{"compound": "orthorhombic GeNi₄O₁₀RuV", "space_group": "Fmm2, no. 42", "method": "ML-r2SCAN and HSE06", "static dielectric constant κ": 12.1}
{"compound": "Pm-3n Nb3Au(111) on Immm CsS(011), fit 4", "method": "ML-r2SCAN+rVV10 with HSE06 band edges", "remark": "this method failed a lab check", "barrier height ΦBn [eV]": 1.59}
{"compound": "monoclinic GeO₃Si", "space_group": "C2/c, no. 15", "system": "substitutional gallium impurity at the germanium site (GaGe), growth conditions most conducive to defect formation", "method": "ML-r2SCAN with HSE06 band edges", "remark": "further charges may be stable", "midgap formation energy [eV]": 1.41}
{"compound": "rhombohedral Mg₂S₈TiY₃", "space_group": "R3̄m, no. 166", "method": "ML-HSE06", "predicted bandgap energy [eV]": 1.97}
{"compound": "trigonal HgS", "space_group": "P3₂21, no. 154", "system": "substitutional lithium impurity at the mercury site (LiHg)", "method": "ML-r2SCAN+rVV10 with HSE06 band edges", "remark": "further charges may be stable", "(0/−) charge transition level above the VBM [eV]": 0.56}
{"compound": "TiO2", "space_group": "Pa-3", "system": "(100) surface, from the bulk band edges", "method": "ML-r2SCAN", "ionisation energy [eV]": 7.72}
{"compound": "monoclinic IrP₆Rh(100) slab", "space_group": "C2/m, no. 12", "method": "ML-r2SCAN", "γ_surf [J/m2]": 1.33}
{"compound": "Ti7V14Fe2ReSi48", "space_group": "P-4m2", "system": "(112) surface", "method": "ML-r2SCAN", "work function Φ [eV]": 4.44}
{"compound": "tetragonal AlAs₃In₂(001) slab", "space_group": "I4̄m2, no. 119", "system": "from the bulk band edges", "method": "ML-HSE06", "ionisation energy [eV]": 4.95}
{"compound": "Fd3̄m LaNi₂ (111)/F4̄3m BP (111)A stack, coincidence cell 3", "method": "ML-r2SCAN+rVV10", "remark": "this method failed a lab check", "interfacial work of separation [J/m2]": 3.18}
{"compound": "P6₃/mmc InSe (0001)/P4₂/mnm MgTa₂O₆ (100) stack", "method": "ML-r2SCAN+rVV10", "remark": "this method failed a lab check", "interfacial work of separation [J/m2]": 0.21}
{"compound": "Ir (001)/MgWO₄ (010) interface", "method": "ML-r2SCAN+rVV10 with HSE06 band edges", "barrier height ΦBn [eV]": 1.10}
{"compound": "cubic NPt", "space_group": "P2₁3, no. 198", "system": "Pt_N + N_Pt antisite pair, charge: 0", "method": "ML-r2SCAN", "swap energy ΔE_swap for two nearby atoms [eV]": 4.09}
{"compound": "SnSi3S4", "space_group": "Pm", "method": "ML-r2SCAN and r2SCAN+rVV10", "high-frequency dielectric constant ε∞": 9.7}
{"compound": "crystalline Ti₃TaC₄ gate electrode on ZrO₂, interfacial oxygen 7 nm⁻²", "method": "ML-r2SCAN", "remark": "a learned potential made the glass", "unrelaxed interfacial separation energy per unit area [J/m2]": 3.17}
{"compound": "tetragonal Co₃Fe₄Ga", "space_group": "P4/mbm, no. 127", "system": "Co_Ga + Ga_Co antisite pair, charge: 0", "method": "ML-r2SCAN", "swap energy ΔE_swap for two nearby atoms [eV]": 0.08}
{"compound": "amorphous Sc73Al27 oxynitride with 38% N", "method": "ML-r2SCAN+rVV10", "remark": "a learned potential made the glass", "Young's modulus [GPa]": 150}
{"compound": "rhombohedral GaMo₃N₅", "space_group": "R3̄m, no. 166", "system": "neutral nitrogen vacancy (VN), N-rich limit", "method": "ML-r2SCAN", "formation enthalpy [eV]": 1.38}
{"compound": "LaLuAl4", "space_group": "P4", "method": "ML-r2SCAN+rVV10", "predicted bandgap energy [eV]": 0.00}
{"compound": "NbV5Mo4", "space_group": "P4/mmm", "system": "(001) surface", "method": "ML-r2SCAN", "work function Φ [eV]": 3.67}
{"compound": "YRh/AlN (0001) interface", "method": "ML-r2SCAN", "interfacial energy [J/m2]": 1.59}
{"compound": "P2₁2₁2₁ BaSiO₃ (001)/P6₃/mmc WSe₂ (0001) heterostructure", "method": "ML-r2SCAN+rVV10 with HSE06 band edges", "valence-band offset (film minus the substrate) [eV]": -1.52}
{"compound": "single-layer WS₂/ZrSiTe interface", "method": "ML-r2SCAN+rVV10 with HSE06 band edges", "remark": "this method failed a lab check", "barrier height ΦBn [eV]": 1.14}
{"compound": "orthorhombic CaCdSn", "space_group": "Pnma, no. 62", "system": "neutral tin vacancy (VSn), Sn-rich limit", "method": "ML-r2SCAN", "formation enthalpy [eV]": 1.70}